Neural-network predictions for materials that may not exist (not calculations)

Ba migration by the vacancy mechanism in BaRh2As2 (I4/mmm) (path: the easiest) was studied in ML-r²SCAN on a learned potential's paths, where its migration barrier equals 1.38 eV.

Within ML-r²SCAN on a learned potential's paths, C vacancy diffusion in C3Co8Ge3Si3Y4 (F-43m, #216) (path: the easiest) is found to have a migration barrier of 2.90 eV.

Within ML-HSE06 on a learned potential's paths, Ba vacancy diffusion in Ba2GeO4 (P21/c, #14) (ion charge: 2, path: the easiest) is found to have a migration barrier of 1.49 eV.

O vacancy diffusion in Ag5Li5O10Pa2 (C2/m, #12) (ion charge: -2, path: the easiest) was studied in ML-r²SCAN on a learned potential's paths, where its migration barrier equals 0.90 eV.

Si vacancy diffusion in BiSiTi (Fddd, #70) (path: the easiest) was studied in ML-r²SCAN on a learned potential's paths, where its migration barrier equals 0.74 eV.

Diffusion of interstitial Te in Ag2In2Se3Te2Y2 (P-1, #2) (ion charge: 2, path: the easiest) was studied in ML-r²SCAN on a learned potential's paths, where its migration barrier equals 0.56 eV.

Diffusion of interstitial Cu in CuGe2P3 (Cc, #9) (ion charge: 3, path: the easiest) was studied in ML-r²SCAN on a learned potential's paths, where its migration barrier equals 0.32 eV.

Cr migration by the vacancy mechanism in TiCr2 (P6/mmm) (path: the easiest) was studied in ML-r²SCAN on a learned potential's paths, where its migration barrier equals 1.12 eV.

Within ML-r²SCAN on a learned potential's paths, I vacancy diffusion in BaI6K2Mg (Cmc21, #36) (ion charge: -1, path: the easiest) is found to have a migration barrier of 0.38 eV.

Within ML-r²SCAN on a learned potential's paths, O migration by the vacancy mechanism in HfGeO4 (Cmmm) (charge: -2, path: the easiest) is found to have a migration barrier of 1.23 eV.

Within ML-r²SCAN+rVV10 on a learned potential's paths, diffusion of interstitial Cr in Cr2SbTe2 (P63/mmc, #194) (path: the easiest) is found to have a migration barrier of 0.87 eV.

Within ML-HSE06 on a learned potential's paths, diffusion of interstitial Pd in PdSe (P42/m, #84) (ion charge: 2, path: the easiest) is found to have a migration barrier of 0.60 eV.

Mn migration by the interstitial mechanism in Lu6MnSiAg2Se13 (Pc) (charge: 1, path: the easiest) was studied in ML-HSE06 on a learned potential's paths, where its migration barrier equals 0.93 eV.

Mg migration by the vacancy mechanism in Mg2TiS4 (P4122) (charge: 2, path: the easiest) was studied in ML-HSE06 on a learned potential's paths, where its migration barrier equals 0.50 eV.

Within ML-HSE06 on a learned potential's paths, O vacancy diffusion in LaNbO6Sr2 (Fm-3m, #225) (ion charge: -2, path: the easiest) is found to have a migration barrier of 0.43 eV.

Within ML-r²SCAN on a learned potential's paths, Ta vacancy diffusion in Sn3Ta5 (I4/mcm, #140) (path: the easiest) is found to have a migration barrier of 1.58 eV.

Zn vacancy diffusion in O5Sc2Zn2 (Pnnm, #58) (ion charge: 1, path: the easiest) was studied in ML-r²SCAN on a learned potential's paths, where its migration barrier equals 0.68 eV.

Within ML-r²SCAN on a learned potential's paths, W migration by the vacancy mechanism in WHg7As8P8 (P1) (path: the easiest) is found to have a migration barrier of 2.14 eV.

Within ML-HSE06 on a learned potential's paths, Nb vacancy diffusion in Ge2NbO6 (Cmcm, #63) (ion charge: 3, path: the easiest) is found to have a migration barrier of 2.58 eV.

Within ML-r²SCAN+U on a learned potential's paths, K vacancy diffusion in KLiO12Si4V2 (C2/m, #12) (ion charge: 2, path: the easiest) is found to have a migration barrier of 1.51 eV.

Sm vacancy diffusion in O7Sm3V (C2/m, #12) (ion charge: 2, path: the easiest) was studied in ML-r²SCAN on a learned potential's paths, where its migration barrier equals 1.90 eV.

Au vacancy diffusion in AuGa4PdSr2 (Amm2, #38) (path: the easiest) was studied in ML-r²SCAN on a learned potential's paths, where its migration barrier equals 1.53 eV.

Within ML-r²SCAN on a learned potential's paths, Tb vacancy diffusion in AlMg6Rh3Tb2 (R-3m, #166) (path: the easiest) is found to have a migration barrier of 1.42 eV.

Within ML-r²SCAN on a learned potential's paths, O vacancy diffusion in aragonite-type BLaO3 (ion charge: -2, path: the easiest) is found to have a migration barrier of 0.52 eV.